At the ML-r2SCAN+rVV10 level, SiLuSnO<sub>x</sub> glass (Si:Lu:Sn = 50:35:15) (remark: a learned potential made the glass) shows a Young's modulus (Y) of 89 GPa.

According to ML-r2SCAN+rVV10, germanium boron oxide glass (B/(Ge+B) = 0.16) (remark: a learned potential made the glass) has a Young's modulus (Y) of 41.1 GPa.

According to ML-r2SCAN+rVV10, amorphous Zn63Si21Ga16 oxide (remark: a learned potential made the glass) has a Young's modulus (Y) of 87 GPa.

At the ML-r2SCAN+rVV10 level, tellurium zirconium titanium oxide glass (Te<sub>0.67</sub>Zr<sub>0.23</sub>Ti<sub>0.1</sub>O<sub>2</sub>) (remark: a learned potential made the glass) shows a Young's modulus (Y) of 56 GPa.

According to ML-r2SCAN, Mo–Nb–N glass (71 at.% Mo, 26 at.% Nb and 3 at.% N) (remark: a learned potential made the glass; the modulus is about 15% above a fully relaxed glass's) has a Young's modulus (Y) of 154 GPa.

According to ML-r2SCAN+rVV10, GaSnSiO<sub>x</sub> glass (Ga:Sn:Si = 65:30:5) (remark: a learned potential made the glass) has a Young's modulus (Y) of 123 GPa.

According to ML-r2SCAN+rVV10, amorphous Ge24As23Te36S17 (remark: a learned potential made the glass) has a Young's modulus (Y) of 22.3 GPa.

At the ML-r2SCAN+rVV10 level, TeWZnO<sub>x</sub> glass (Te:W:Zn = 68:18:14) (remark: a learned potential made the glass) shows a Young's modulus (Y) of 47.5 GPa.